Estimates, from a fitted model

# ML-estimated band gap [electron volts]; ML-estimated heat conductivity [W/mK]
PbCo2S2O8: 3.65 2.1
NdPbO2: 1.85 14
Al0.25Ga1.75O3: 5.14 7.6
Ag3ScP2O8: 3.58 1.1
Ti0.3Si0.7O2: 4.20 5.8
RbTaO2F2: 4.57 1.7
La5S9P2Cl3: 3.15 1.2
Ba3Er2P4Se16: 2.17 0.73
Sm2V2O9F: 3.09 2.5
Mn0.31TePb0.69: 0.50 1.0
Gd(InSe2)3: 1.06 0.76
Cs4Sn3PdI12 (space group #62): 1.32 0.27
NaAl3Te5 (space group #155): 2.39 1.1
C7H5I: 2.96 3.1
AgTaSe3: 0.44 0.9
SrAg12ClF10: 2.58 0.53
Nd(InSe2)3: 0.99 0.65
MnCr1.28Al0.72O4: 2.98 5.3
Pb0.67Ge0.33Se: 0.39 0.70
Ba2Sr2IrO6: 0.83 1.7
DySGdO2: 4.31 4.6
MgAsTe2S (space group C2/m): 1.28 1.0
K1.3Cs0.7MoCl6 (space group #225): 1.76 0.9
Nd6Ni(SnS7)2: 1.63 1.0